# Approximate values from a learned model for real and hypothetical materials

When HgBaSe2 in I-42d, no. 122 is calculated with ML-DFT (r2SCAN), the zero point energy is 17.1 meV/atom.